ML estimates for possibly hypothetical materials

Cr2SeS2 (space group Immm) | ML-QSGW | estimated E_g: 1.61 eV
AcPd2Bi2 (space group P21/m) | ML-HSE | estimated E_g: 0.00 eV
NiBON (space group Pca2₁) | ML-HSE | estimated E_g: 2.70 eV
Ta₁₆Sc₁₅YO₆₄ (space group C2) | ML-HSE | estimated E_g: 5.62 eV
AlSc₃Zn₃As₄Te₃ (space group R3) | ML-G0W0 with spin-orbit coupling | estimated E_g: 1.45 eV
Th₆GeC₄ (space group Cmcm) | ML-HSE | estimated E_g: 0.00 eV
La3Bi3S6NO5 (space group C2/m) | ML-DD-RSH-CAM with spin-orbit coupling | estimated E_g: 1.48 eV
IrNiCl₆ (space group C2) | ML-HSE | estimated E_g: 0.41 eV
AuCu₂OsTi₈ (space group P2/c) | ML-HSE06+D3 | estimated E_g: 0.00 eV
BaSrMgN2 (space group I4mm) | ML-HSE | estimated E_g: 1.24 eV
TiCrAgS₄ (space group Cm) | ML-DD-r2SCANH with spin-orbit coupling | estimated E_g: 0.90 eV
Co₂Ti₈Hf₃La₄O₂₇ (space group P6₃/mmc) | ML-HSE | estimated E_g: 1.85 eV